Estimates for ideal, clean interfaces

Task: estimate the ML-predicted r2SCAN+rVV10 result for Fm3̄m PtIn₂(110)/Fm3̄m ScSe(100).
Answer: interfacial work of separation 1.22 J m⁻²